Surrogate-model predictions

When K substituting for Hf next to a single Sc atom replacing Hf in monoclinic HfO2 (P21/c) is calculated with surrogate HSE06 (remark: shallow levels aren't counted), the charge transition level (-2/-4) below the conduction band minimum is 3.42 eV.
We ran surrogate HSE06 on the C_O-Li_Al complex in α-Al2O3 (remark: shallow levels aren't counted) and found that its +6/+5 transition level relative to the CBM (downward) is 8.06 eV.